Every entry in this file is a machine-learned estimate of what the listed functional would return, not a calculated or measured result. Some random noise has been added.

Going by ML-estimated r2SCAN, the relaxed work of separation for Ag(111) deposited over 1.2e15 atoms/cm² of H on HfO2(001) (baddeleyite structure) (remark: not checked against measurements) should be 0.2 J/m².
When tungsten carbide-type TaN(10-10) covered first with S at 0.40 monolayer coverage and then with TiN(001) (remark: this method has passed no lab check, and failed one on pairs that react) is treated with ML-estimated r2SCAN+rVV10, the impurity-modified work of separation is 0.4 J/m².
For Sb(0001) on TaN-ended ε-TaN-type TaN(11-21) with 0.44 ML of Al between them (remark: this method has passed no lab check, and failed one on pairs that react), the ML-estimated r2SCAN+rVV10 relaxed film-substrate work of separation is 1.15 J/m2.
The entry for the Rh(111)/MgO(110) (rock salt structure) interface with B at an areal density of 2.4 nm^-2 (remark: not checked against measurements) records the ML-estimated r2SCAN interfacial work of separation as 2.27 J/m².
For the TiAl(101)/HfO2(110) (polar orthorhombic hafnia structure) junction incorporating 10.3 atoms/nm² of B (remark: not checked against measurements), we find the ML-estimated r2SCAN relaxed work of separation (cost per unit area of detaching the film, with the impurity on the more favourable face) to be 1.53 J/m2.
ML-estimated r2SCAN predicts the work of separation (relaxed, with the impurity staying on whichever surface gives the lower energy) for an interface holding 4.5 atoms of C per square nanometre between Cr(110) and KCl(110) (rock salt structure) (remark: not checked against measurements) to be 0.04 J/m².
The short answer is that the ML-estimated r2SCAN+rVV10 impurity-modified work of separation for the Rh(111)/TiN(001) (rock salt structure) boundary decorated with a sheet density of 1.3e15 S atoms per cm² (remark: this method has passed no lab check, and failed one on pairs that react) is 1.1 J/m².
For a system consisting of the Mg(0001)/bixbyite-type Sc2O3(110) interface after the addition of 8.1 B atoms per square nanometre (remark: not checked against measurements), the ML-estimated r2SCAN work of separation (relaxed separated slabs minus the joined interface, per unit area, with the impurity on its preferred side) is 1.1 J/m2.
The short answer is that the ML-estimated r2SCAN work of separation (relaxed, with the impurity staying on whichever surface gives the lower energy) for the Bi(0001)/SiO2(110) (rutile structure) stack with B at 1.86 monolayer coverage between the layers (remark: not checked against measurements) is 0.1 J/m².
ML-estimated r2SCAN puts the interfacial work of separation (both surfaces relaxed, impurity retained by the one that binds it more strongly) for pseudobrookite-type Ta3N5(110) covered first with Al at 0.88 monolayer coverage and then with Ag(111) (remark: not checked against measurements) at 1.1 J/m2.
The ML-estimated r2SCAN+rVV10 result for the relaxed work of separation (impurity left on the energetically preferred surface) of Au(001)/VB(111) (CrB structure) with Cl at a coverage of 1/2 ML between film and substrate (remark: this method has passed no lab check, and failed one on pairs that react) is about 0.66 J/m2.
Note that the ML-estimated r2SCAN work of separation (relaxed, with the impurity staying on whichever surface gives the lower energy) for an overlayer of CuZn(110) on FeSi-type CoSi(110) with 2.8e14 Cl atoms per square centimetre at the buried interface (remark: not checked against measurements) is 1.1 J/m2.
If ML-estimated r2SCAN+rVV10 is used for a film of Rh(001) on bixbyite-type In2O3(110) with O at 3.4 atoms per nm² at the interface (remark: this method failed a lab check: a work of adhesion's change between two substrates), the resulting relaxed film-substrate work of separation is 1.6 J/m².
The table lists the ML-estimated r2SCAN+rVV10 impurity-modified work of separation for an overlayer of Rh(111) on rutile-type MgF2(101) with Cl impurities at 8.9e14 cm⁻² at the buried interface (remark: this method failed a lab check: a work of adhesion's change between two substrates) as 0.4 J/m².
